At the ML-r²SCAN+rVV10 with HSE06 band edges level, a hexagonal Re (0001) contact on rhombohedral RbLuS₂ (0001), coincidence cell 2 (remark: this method failed a lab check) shows a Schottky barrier height for holes of 0.17 eV.